Surrogate-model predictions

Formula & Theory & Work per unit area to separate the interface into two free surfaces [J/m2] \\
\hline
P2_13 RhSi(110)/C2/m Nb2Se(100) & estimated r2SCAN+rVV10 & 2 \\
P4/mbm V3B2(201)/P2_1/m Ta2Se3(10-1) & estimated r2SCAN+rVV10 & 1.7 \\